Properties predicted by machine learning for known or invented materials.

1. glassy As44Sb17Se39: an ML model of a learned potential density 4.7 g/cm³
2. NbSe2/1L MoSi2N4: ML-r2SCAN+rVV10 unrelaxed work of separation 0.3 J/m²
3. Na3Ga(CO3)(PO4) (P21/m, #11): ML-r2SCAN+U and HSE06 static dielectric constant 7
4. Ni(OZrN)2 (C2/m, #12): ML-r2SCAN+rVV10 and HSE06 electronic permittivity 6.0